Rough figures, taken from calculations and perturbed at random

approximate HSE06 hybrid DFT run on HfO2 (Pca21), Ti on Hf's site next to Zr on Hf's site finished: donor level (0/1+) above Ev = -0.25 eV